Output of a DFT surrogate for materials that may not exist (not first-principles results):

Crystal	Symmetry	System	Functional	Remark	Result
Au5 In1 Mg1 (102) surface	P4/mmm	-	an ML model of the study of adsorption in HSE06 (starting from r2SCAN's structures)	-	energy of sulfur adsorption with the Heyd–Scuseria–Ernzerhof (HSE06) functional -0.61 eV
amorphous Si₀.₈₂Ge₀.₁₈O₀.₆₂N₀.₉₂	-	-	ML-r2SCAN+rVV10	a learned potential made the glass	formation energy E_f -1.55 eV atom⁻¹
amorphous Sn42Na31Zr20Al7 oxide	-	-	ML-r2SCAN+rVV10	a learned potential made the glass	formation energy E_f -2.37 eV atom⁻¹
orthorhombic CaTi₂O₄(001)/monoclinic Ba₂TiO₄(001) junction	-	-	ML-r2SCAN+rVV10	this method failed a lab check	interfacial work of separation 1.28 J m⁻²
Ag1 Zr2	I4/mmm	Ag_Zr + Zr_Ag antisite pair, charge: 0	ML-r²SCAN	-	defect formation energy E_form of a closely spaced antisite pair 1.82 eV
LiMn5CuTe5Se	C2/c	-	ML-r²SCAN	without LO-TO splitting	top zone-centre optical mode 266 cm-1
As1 O6 Sc3	R3̄	-	ML-HSE	-	electronic part of the relative permittivity (εel) 4.34
TaCoSe₂ (2L)	-	-	ML-r2SCAN+rVV10	this method failed a lab check	work of adhesion 0.360 J m⁻²
Al1 Ga7 O12	P1̄	-	ML-r2SCAN+rVV10	-	electron effective mass 0.30 m_e
Mg4 Pt5 Y1	P4/mmm	-	ML-r²SCAN	-	Drude plasma energy ħΩ_p 5.94 eV
Hf₀.₆Ta₀.₄O₁.₆N₀.₄ deposited on GaAs	-	-	ML-r2SCAN with hybrid band edges	a learned potential made the glass; this method failed a lab check	conduction band offset (insulator minus the semiconductor) 1.14 eV
Cs1 Na5 Sb2	Immm	Cs-site Mg (Mg_Cs)	ML-r2SCAN+rVV10 with HSE06 band edges	further charges may be stable	trap level Et − Ev (+1/0) 0.70 eV
ML BiOCl on a Ru(101̄1) electrode	-	-	ML-r2SCAN+rVV10 with HSE06 band edges	this method failed a lab check	Schottky barrier height for electrons -0.31 eV
B3 Ba1 K1 O6	P6₃22	-	ML-r2SCANh	without LO-TO splitting	top zone-centre optical mode 1504 cm-1
Hg1 Ni1 S2 (001) surface	P4̄m2	-	an ML model of the study of adsorption in HSE06 (starting from r2SCAN+rVV10's structures)	-	E_ads of CO (HSE06) -0.16 eV
Al1 O4 P1	P3₁21	O-site N (N_O), under the most favorable growth conditions for the defect	ML-r2SCAN with HSE06 band edges	further charges may be stable	defect formation energy with EF halfway between the VBM and CBM 2.46 eV